Learned estimates of DFT results for known or invented materials

ML-r2SCAN+rVV10 predicts that amorphous Zr41Si39Li20 oxide (remark: a learned potential made the glass) has an average cation coordination of 4.9. ML-r2SCAN+rVV10 gives amorphous Pb26.1Te16O58 (remark: a learned potential made the glass) an average cation coordination of 4.4. ML-r2SCAN+rVV10 gives amorphous Sr48Zr41La11 oxide (remark: a learned potential made the glass) an average cation coordination of 6.1. ML-r2SCAN+rVV10 predicts that amorphous In12.2W9.9Si5.3Al5.6O67 (remark: a learned potential made the glass) has an average cation coordination of 5.0. ML-r2SCAN+rVV10 gives amorphous Hf–Y–Mg–O–N (26.1 at.% Hf, 8.4 at.% Y, 7.6 at.% Mg, 29 at.% O and 29 at.% N) (remark: a learned potential made the glass) an average cation coordination of 5.5. ML-r2SCAN+rVV10 predicts that amorphous Si69Ge18Y13 oxide (remark: a learned potential made the glass) has an average cation coordination of 4.3. ML-r2SCAN+rVV10 predicts that amorphous Si55La45 oxide (remark: a learned potential made the glass) has an average cation coordination of 5.5. ML-r2SCAN+rVV10 predicts that amorphous Zn46Ge24W22Ga8 oxide (remark: a learned potential made the glass) has an average cation coordination of 4.5.